## triclinic BeGaAsTe in P$\bar{1}$, No. 2, ($\bar{1}$12) surface plane
ML-r2SCAN meta-GGA results
E$_{surf}$: 0.52 J m⁻²

## Ir (111)/1L PdSe$_2$ contact
ML-r2SCAN+rVV10 with HSE06 band edges results
remark: this method failed a lab check
n-type barrier height: 1.06 eV